# ML estimates (not first-principles results)

ML-r2SCAN with HSE06's shift predicts that amorphous W41As14Se40Ag5 (remark: a learned potential made the glass; this method failed a lab check) has an estimated Tauc-plot optical bandgap of 1.85 eV. ML-r2SCAN with HSE06's shift predicts that melt-quenched amorphous Si–Ge–Ti–O (22.3 at.% Si, 7 at.% Ge, 4 at.% Ti and 66.7 at.% O) (remark: a learned potential made the glass; this method failed a lab check) has an estimated Tauc-plot optical bandgap of 5.15 eV. ML-r2SCAN with HSE06's shift predicts that amorphous Cu67Lu33 oxynitride with 50% N (remark: a learned potential made the glass; this method failed a lab check) has an estimated Tauc-plot optical bandgap of 2.66 eV. ML-r2SCAN with HSE06's shift predicts that amorphous Ni47Si31Co22 oxynitride with 33% N (remark: a learned potential made the glass; this method failed a lab check) has an estimated Tauc-plot optical bandgap of 3.53 eV. ML-r2SCAN with HSE06's shift predicts that amorphous Ta57Fe27Al16 oxide (remark: a learned potential made the glass; this method failed a lab check) has an estimated Tauc-plot optical bandgap of 4.46 eV. ML-r2SCAN with HSE06's shift predicts that melt-quenched amorphous Si–B–Ge–O (16.4 at.% Si, 13.9 at.% B, 5.3 at.% Ge and 64.3 at.% O) (remark: a learned potential made the glass; this method failed a lab check) has an estimated Tauc-plot optical bandgap of 6.54 eV. ML-r2SCAN with HSE06's shift predicts that melt-quenched amorphous SnSbTe (atomic ratio Sn:Sb:Te = 34:51:15) (remark: a learned potential made the glass; this method failed a lab check) has an estimated Tauc-plot optical bandgap of 0.27 eV. ML-r2SCAN with HSE06's shift gives melt-quenched amorphous Si–Al–B–Sr–O–N (21.6 at.% Si, 9.4 at.% Al, 5.7 at.% B, 4.1 at.% Sr, 37.9 at.% O and 21.3 at.% N) (remark: a learned potential made the glass; this method failed a lab check) an estimated Tauc-plot optical bandgap of 5.29 eV. ML-r2SCAN with HSE06's shift gives melt-quenched amorphous Si–Te–P–O (24.1 at.% Si, 6.9 at.% Te, 2 at.% P and 67 at.% O) (remark: a learned potential made the glass; this method failed a lab check) an estimated Tauc-plot optical bandgap of 4.35 eV. ML-r2SCAN with HSE06's shift gives melt-quenched amorphous Zr–Sr–La–O–N (22.7 at.% Zr, 8.1 at.% Sr, 7.7 at.% La, 54.1 at.% O and 7.4 at.% N) (remark: a learned potential made the glass; this method failed a lab check) an estimated Tauc-plot optical bandgap of 3.90 eV. ML-r2SCAN with HSE06's shift gives melt-quenched amorphous Si–Zr–O–N (24.7 at.% Si, 9.1 at.% Zr, 62.8 at.% O and 3.3 at.% N) (remark: a learned potential made the glass; this method failed a lab check) an estimated Tauc-plot optical bandgap of 5.29 eV. ML-r2SCAN with HSE06's shift predicts that amorphous Hf76Si24 oxynitride with 31% N (remark: a learned potential made the glass; this method failed a lab check) has an estimated Tauc-plot optical bandgap of 3.91 eV.